Estimated by a model fitted to DFT

compound  functional  interfacial work of separation [J/m^2]
Im-3m K(100) on Fm-3m Ni(111)  ML-estimated r2SCAN+rVV10  0.9
hexagonal MnTe(10-10)/tetragonal CdZnTe2(100) [zincblende (110)] stack  ML-estimated r2SCAN+rVV10  0.3